Machine-learning estimates, not calculations

Crystal & Theory & Remark & Work of separation [J/m²] \\
\hline
trigonal SiO$_{2}$ (10-10)/SrCaSn (100) junction & ML-r²SCAN+rVV10 & - & 2.55 \\
MoN (10-11)/HfGeTe$_{4}$ (010) junction & ML-r²SCAN+rVV10 & this method failed a lab check: work of separation & 1.06 \\
PrOI (001)/SnSe (100) (Pnma) junction & ML-r²SCAN+rVV10 & - & 0.21 \\
ScSi (111)/NaF (100) junction & ML-r²SCAN+rVV10 & this method failed a lab check: work of separation & 0.56 \\
XeF$_{2}$ (101)/SrS (100) junction & ML-r²SCAN+rVV10 & - & 0.65 \\
CuAu$_{3}$ (111)/BaSnO$_{3}$ (100) junction & ML-r²SCAN+rVV10 & this method failed a lab check: work of separation & 1.28 \\
Ag(001) on Si-ended Mo5Si3(110) (W5Si3 structure) & ML-r²SCAN+rVV10 & this method has passed no lab check, and failed one on pairs that react & 2.01 \\
Cu (111)/TiRu (111) junction & ML-r²SCAN+rVV10 & - & 3.62 \\
Sr$_{2}$TiO$_{4}$ (110)/Sr$_{2}$ZnN$_{2}$ (110) junction & ML-r²SCAN+rVV10 & - & 1.44 \\
Re (0001)–YAlO$_{3}$ (001) (orthorhombic perovskite structure) interface & ML-r²SCAN+rVV10 & this method failed a lab check: a work of adhesion's change between two substrates & 1.74 \\
Cr$_{2}$AlC (0001)/Ir$_{2}$P (100) junction & ML-r²SCAN+rVV10 & - & 6.33 \\
Mo$_{2}$B (001)/PbClF (001) junction & ML-r²SCAN+rVV10 & this method failed a lab check: work of separation & 1.13 \\
Y$_{5}$Ge$_{3}$ (0001)/KInTe$_{2}$ (100) junction & ML-r²SCAN+rVV10 & this method failed a lab check: work of separation & 1.43 \\
Bi (01-12)/Tc (10-11) junction & ML-r²SCAN+rVV10 & - & 2.7 \\
Pnnm InS(101) on I-42d AgAlSe2(103) & ML-r²SCAN+rVV10 & - & 0.43 \\
In (101)–Ni$_{2}$B (112) (CuAl2 structure) interface & ML-r²SCAN+rVV10 & this method has passed no lab check, and failed one on pairs that react & 2.63 \\